Rough figures, taken from calculations and perturbed at random.

Within approximate r2SCAN meta-GGA, the segregation energy per defect for the ruthenium (11-21) grain boundary containing interstitial oxygen (site 1) and interstitial carbon (site 3) comes to -0.45 eV.
With the approximate r2SCAN (Ansatz, on a learned potential's structure, mesh ang: 24) functional, the segregation energy per defect for a Σ9(221) grain boundary in Ir with its roomy atom taken out works out to about -1.5 eV.
The value we adopt for the approximate r2SCAN meta-GGA segregation energy per defect of the Ru grain boundary on (11-22) with interstitial hole 1 occupied by C is about -1.13 eV.
Note on a Σ7 (123) boundary in tungsten with oxygen replacing the host atom at its largest-volume site: segregation energy per defect with approximate r2SCAN meta-GGA is -3.8 eV.
